Surrogate-model predictions

| Crystal | Theory | Remark | Work of separation per unit area [J m-2] |
|---|---|---|---|
| Heusler Co2MnGe(110) covered by hexagonal SrAg5(0001) | estimated r2SCAN+rVV10 | - | 2.37 |
| R-3m Bi(0001) on Fm-3m Na2O(110) | estimated r2SCAN+rVV10 | this method failed a lab check: work of separation | 0.47 |
| D022 NbGa3(101) covered by cubic LaSn3(100) | estimated r2SCAN+rVV10 | - | 2.19 |
| trigonal La2O2S(0001) covered by A15 Nb3Au(111) | estimated r2SCAN+rVV10 | this method failed a lab check: work of separation | 2.58 |